{"compound": "tetragonal ZnSnAs2 (100)/kesterite Cu2ZnSnS4 (100) interface", "method": "ML-r²SCAN+rVV10 with HSE06 band edges", "valence band offset of ZnSnAs2 with respect to Cu2ZnSnS4 [eV]": 0.43}
{"compound": "cubic BaZrO3 (110)/half-Heusler NdPdBi (110) interface, coincidence cell 2", "method": "ML-r²SCAN+rVV10 with HSE06 band edges", "remark": "4f levels left out", "valence band offset of BaZrO3 with respect to NdPdBi [eV]": -4.13}